Estimated by a model fitted to DFT

estimated r2SCAN+rVV10 predicts that the tetragonal Sr2ZnN2 (001)/tetragonal BaTe3 (001) interface has a work of separation per unit area of 0.73 J m⁻².